Task: estimate the ML-r2SCAN+rVV10 result for Ga2CuSb5P (Pnma).
Answer: estimated E_g 0.0 eV

Q: What does ML-r2SCAN give for BaHfIr (P4/nmm)?
A: The estimated E_g is 0.0 eV.